Machine-learning estimates, not calculations

compound; space group; system; theory; migration barrier [eV]
wurtzite beryllium oxide; -; C_{i} migration, q = +4; ML-predicted HSE06; 2.69
zincblende boron arsenide; -; Ni_{i} migration, q = +2; ML-predicted r²SCAN; 1.87
bulk 2H-tungsten disulfide; -; P_{i} migration, q = -1; estimated r²SCAN; 1.04
cuprite cuprous oxide; -; Si_{i} migration, q = +4; ML-estimated HSE06; 1.1
bixbyite indium oxide; -; vacancy-mediated Ga diffusion on the In sublattice, q = -3; estimated r²SCAN; 2.09
θ-alumina; -; W_{i} migration, q = 0; ML-predicted r²SCAN; 0.8
β-gallium oxide; -; As_{i} migration, q = +1; ML-r²SCAN; 0.51
rhombohedral lithium tantalate; -; Te_{i} migration, q = +2; surrogate HSE06; 1.49
zincblende gallium phosphide; -; Lu_{i} migration, q = +3; ML-estimated r²SCAN; 1.96
polar orthorhombic hafnium oxide; -; N_{i} migration, q = +1; estimated HSE06; 1.47
CaF2; Fm-3m; As migration by the interstitial mechanism, fluorite-type, charge +1; ML-r²SCAN; 1.21
rocksalt magnesium oxide; -; Ge_{i} migration, q = +4; ML-HSE06; 2.49
Y2O3; Ia-3; Bi migration by the interstitial mechanism, bixbyite, charge +5; ML-estimated r²SCAN; 2.09
rhombohedral yttrium oxyfluoride; -; Ti_{i} migration, q = +4; ML-predicted r²SCAN; 2.19
Sc2O3; Ia-3; C migration by the vacancy mechanism, bixbyite, on O's site, paired with a vacancy of O, charge -2; ML-estimated r²SCAN; 3.45
tetragonal strontium titanate; -; vacancy-mediated Te diffusion on the O sublattice, q = +2; surrogate HSE06; 1.46
Si; Fd-3m; Ag migration by the vacancy mechanism, diamond-cubic, on Si's site, paired with a vacancy of Si, charge -1; ML-predicted HSE06; 2
rutile titanium dioxide; -; vacancy-mediated Be diffusion on the Ti sublattice, q = -6; ML-predicted r²SCAN; 1.42
wurtzite zinc oxide; -; Ga_{i} migration, q = +1; ML-r²SCAN; 0.82
rhombohedral lanthanum aluminate; -; Pd_{i} migration, q = 0; ML-estimated r²SCAN; 1.12
zincblende cadmium telluride; -; vacancy-mediated I diffusion on the Te sublattice, q = +3; ML-predicted r²SCAN; 1.28
rocksalt titanium carbide; -; vacancy-mediated Ca diffusion on the Ti sublattice; estimated r²SCAN; 4.8
zincblende zinc sulfide; -; Ta_{i} migration, q = 0; ML-estimated HSE06; 1.24
Si3N4; P63/m; Te migration by the interstitial mechanism, β-phase, charge -2; ML-r²SCAN; 0.25